Estimates for ideal, clean interfaces

Ti(10-11) on a Ba2TiSi2O8(100) substrate | ML-predicted r2SCAN+rVV10 (remark: this method failed a lab check: work of separation) | separation work 1.5 J m-2
R-3c LaCuO3(01-12) on Fm-3m NiSi2(110) | ML-predicted r2SCAN+rVV10 | separation work 4.4 J m-2
Sr2Sn(001) on a SiS2(010) substrate | ML-predicted r2SCAN+rVV10 | separation work 0.5 J m-2
Fm-3m ScS(100) on P63/mmc Ti(10-10) | ML-predicted r2SCAN+rVV10 | separation work 2.2 J m-2
CuInSe2(110) on a CuRhO2(10-14) substrate | ML-predicted r2SCAN+rVV10 | separation work 0.9 J m-2
TaTe2(20-1) on a MoO3(100) substrate | ML-predicted r2SCAN+rVV10 (remark: this method failed a lab check: work of separation) | separation work 0.3 J m-2
Sr(001) on Al-ended Ti3AlC2(0001) (312 MAX structure) | ML-predicted r2SCAN+rVV10 (remark: this method has passed no lab check, and failed one on pairs that react) | ideal work of separation (W_sep) 1.4 J m-2
Ba3In2O6(001) on an InGaP2(001) [zincblende (100)] substrate | ML-predicted r2SCAN+rVV10 | separation work 1 J m-2
Pt3Ge(211) on a TiRu(100) substrate | ML-predicted r2SCAN+rVV10 | separation work 5.2 J m-2
Mo(110) on β-gallia-type Ga2O3(010) | ML-predicted r2SCAN+rVV10 (remark: this method failed a lab check: a work of adhesion's change between two substrates) | ideal work of separation (W_sep) 3 J m-2
MnPt(001) on a BaPd(111) substrate | ML-predicted r2SCAN+rVV10 | separation work 2.3 J m-2
YbIn(111) on a TlCl(110) substrate | ML-predicted r2SCAN+rVV10 (remark: this method failed a lab check: work of separation) | separation work 0.9 J m-2
PdHg(101) on a Te(10-10) substrate | ML-predicted r2SCAN+rVV10 (remark: this method failed a lab check: work of separation) | separation work 1 J m-2
Im-3m V(110) on Cmcm AgCuS(010) | ML-predicted r2SCAN+rVV10 (remark: this method failed a lab check: work of separation) | separation work 3.5 J m-2
Pm-3m YAg(100) on P63/mmc Ta2GaC(0001) | ML-predicted r2SCAN+rVV10 | separation work 3.5 J m-2
Ba(110) on LiGaO2(100) | ML-predicted r2SCAN+rVV10 (remark: this method failed a lab check: a work of adhesion's change between two substrates) | ideal work of separation (W_sep) 2.3 J m-2